Machine-learning estimates, not calculations

We ran ML-predicted HSE06 hybrid DFT on a Sr_Hf-Fe_i pair in monoclinic hafnia (space group P21/c) (remark: shallow levels aren't counted) and found that its transition level above valence band (+1/0) is 2.4 eV.